| compound | functional | remark | work of separation [J/m²] |
|---|---|---|---|
| Ir(001) on W2C(111) (ζ-Fe2N structure) | ML-r²SCAN+rVV10 | this method failed a lab check | 4.91 |
| Na(110) on CaO(001) (rock salt type) | ML-r²SCAN+rVV10 | this method failed a lab check | 0.33 |
| Ir(001) on NiGe(210) (MnP type) | ML-r²SCAN+rVV10 | this method failed a lab check | 3.86 |
| Mg(0001) on Ta$_2$O$_5$(110) (B-type pentoxide type) | ML-r²SCAN+rVV10 | this method failed a lab check | 1.05 |
| Ir(111) on YB$_6$(111) (calcium hexaboride type) | ML-r²SCAN+rVV10 | this method failed a lab check | 3.29 |
| Co(0001) on Ti$_2$N(111) (anti-rutile type) | ML-r²SCAN+rVV10 | this method failed a lab check | 3.45 |
| Ta(110) on MoC(10$\bar{1}$1) (tungsten carbide type) | ML-r²SCAN+rVV10 | this method failed a lab check | 4.72 |
| Pb(111) on SrF$_2$(110) (fluorite type) | ML-r²SCAN+rVV10 | this method failed a lab check | 0.31 |
| In(101) on Na$_2$O(110) (antifluorite type) | ML-r²SCAN+rVV10 | this method failed a lab check | 0.96 |
| Al$_3$Sc(111) on Ta$_2$Si(101) (CuAl2 type) | ML-r²SCAN+rVV10 | this method failed a lab check | 3.31 |
| Ti(0001) on Bi2O3(−101) (bismite structure) | ML-r²SCAN+rVV10 | this method failed a lab check | 4.73 |
| Cu(001) on Y2Si2O7(111) (thortveitite structure) | ML-r²SCAN+rVV10 | this method failed a lab check | 0.89 |
| Ni(111) on Ti-ended Ti2AlN(0001) (211 MAX structure) | ML-r²SCAN+rVV10 | this method failed a lab check | 5.62 |
| La(001) on GaN(10$\bar{1}$0) (wurtzite type) | ML-r²SCAN+rVV10 | this method failed a lab check | 2.57 |
| Nb(110) on ScPO$_4$(100) (zircon type) | ML-r²SCAN+rVV10 | this method failed a lab check | 1.16 |
| Al(111) on ZrN(110) (rock salt type) | ML-r²SCAN+rVV10 | this method failed a lab check | 2.74 |
| Mg(0001) on Nb2O5(100) (B-type pentoxide structure) | ML-r²SCAN+rVV10 | this method failed a lab check | 1.61 |
| Fe(110) on CaO(001) (rock salt type) | ML-r²SCAN+rVV10 | this method failed a lab check | 1.08 |
| Pt(111) on ZrSi$_2$(001) (C49 type) | ML-r²SCAN+rVV10 | this method failed a lab check | 4.64 |
| Re(0001) on TaB(101) (CrB type) | ML-r²SCAN+rVV10 | this method failed a lab check | 4.94 |
| Ni(001) on Ta-terminated TaB$_2$(0001) (aluminium diboride type) | ML-r²SCAN+rVV10 | this method failed a lab check | 5.77 |
| TiAl(101) on RuO$_2$(101) (rutile type) | ML-r²SCAN+rVV10 | this method failed a lab check | 5.02 |
| Ir(111) on Ti-terminated Ti$_2$SC(0001) (211 MAX type) | ML-r²SCAN+rVV10 | this method failed a lab check | 6.02 |
| Au(001) on ZrN(110) (rock salt type) | ML-r²SCAN+rVV10 | this method failed a lab check | 2.75 |